According to ML-hybrid DFT (HSE06), triclinic ScGa3Bi2O9 (space group No. 1) has an estimated band gap E_g of 4.3 eV.

At the ML-hybrid DFT (HSE06) level, rhombohedral CdMn6Se8 (space group No. 148) shows an estimated band gap E_g of 0.0 eV.

According to ML-hybrid DFT (HSE06), tetragonal Cs4Na2Th2Cd2Se9 (space group No. 119) has an estimated band gap E_g of 2.4 eV.

According to ML-DD-r²SCANH with spin-orbit coupling, trigonal Rb2WO4 (space group No. 163) has an estimated band gap E_g of 8.5 eV.

At the ML-hybrid DFT (HSE06) level, monoclinic Hf9Ti3In2O19 (space group No. 15) shows an estimated band gap E_g of 1.1 eV.

At the ML-hybrid DFT (HSE06) level, monoclinic PuCdCoPt3O3 (space group No. 6) shows an estimated band gap E_g of 0.0 eV.

At the ML-HSE06+D3 level, monoclinic CeS2ICl (space group No. 5) shows an estimated band gap E_g of 1.4 eV.

According to ML-hybrid DFT (HSE06), tetragonal Pt5As (space group No. 123) has an estimated band gap E_g of 0.0 eV.

At the ML-hybrid DFT (HSE06) level, tetragonal Sr2CaCl6 (space group No. 136) shows an estimated band gap E_g of 6.8 eV.

At the ML-hybrid DFT (HSE06) level, KSr3SbO6 (space group C2/c) shows an estimated band gap E_g of 4.6 eV.

According to ML-GW (G₀W₀@r²SCAN), cubic Rb2ZnF6 (space group No. 225) has an estimated band gap E_g of 4.5 eV.

At the ML-hybrid DFT (HSE06) level, tetragonal Nb9O21(AsO4) (space group No. 82) shows an estimated band gap E_g of 3.7 eV.

At the ML-hybrid DFT (HSE06) level, tetragonal Sr4CaO5 (space group No. 87) shows an estimated band gap E_g of 4.9 eV.

According to ML-G0W0 with spin-orbit coupling, monoclinic AgAuIn3AsS4 (space group No. 5) has an estimated band gap E_g of 1.2 eV.

According to ML-HSEsol, tetragonal MnZrGe2 (space group No. 123) has an estimated band gap E_g of 0.0 eV.

At the ML-hybrid DFT (HSE06) level, cubic AgNi2Te4 (space group No. 227) shows an estimated band gap E_g of 0.0 eV.